{"formula": "MoSSe monolayer (Se side down) on a Ru(11-20) electrode", "xc": "ML-r2SCAN+rVV10 with HSE06 band edges", "remark": "this method failed a lab check", "Schottky barrier Φ_n [eV]": 1.02}
{"formula": "Tb(0001) (P63/mmc) contact on GeSb2Te4(0001) (R-3m), coincidence cell 2", "xc": "ML-r2SCAN+rVV10 with HSE06 band edges", "remark": "this method failed a lab check; 4f levels left out", "Schottky barrier Φ_n [eV]": -0.03}
{"formula": "interface between amorphous Si0.8Er0.2O1.9 and GaAs", "xc": "ML-r2SCAN with hybrid band edges", "remark": "a learned potential made the glass; this method failed a lab check; 4f levels left out", "electron barrier height [eV]": 3.39}
{"formula": "C20H36ClCuO4", "sg": "I-4m2", "xc": "ML-r2SCAN+rVV10", "rigidity modulus [GPa]": 5.0}
{"formula": "Be3K2Cs4F12", "sg": "P21/c", "xc": "ML-r²SCAN", "electronic part of the relative permittivity (ε_el)": 2.06}
{"formula": "a-Si0.64Hf0.22B0.14O1.93", "xc": "ML-r²SCAN", "remark": "a learned potential made the glass", "dielectric constant κ (static)": 5.59}
{"formula": "a-La0.52Nb0.48O1.98", "xc": "ML-r2SCAN+rVV10", "remark": "a learned potential made the glass", "Young's modulus of elasticity [GPa]": 76}
{"formula": "ScZnGaSn", "sg": "Pmmm", "xc": "ML-r²SCAN", "plasma energy ħω_p [eV]": 6.52}
{"formula": "GeSb2Te4(0001) (R-3m)/GeS(001) (Pnma) interface", "xc": "ML-r2SCAN+rVV10", "remark": "this method failed a lab check", "work of separation per unit area [J/m2]": 0.30}
{"formula": "Mo2MnS4", "sg": "C2/m", "xc": "ML-r2SCAN, without spin-orbit coupling, over all directions", "electron effective mass [m₀]": 1.67}
{"formula": "Pm2UZn6Au", "sg": "R3m", "xc": "ML-r²SCAN", "remark": "4f levels left out", "estimated bandgap energy [eV]": 0.00}
{"formula": "IrGe4", "sg": "P3121", "case": "(11-21) surface", "xc": "ML-r²SCAN", "work function [eV]": 4.58}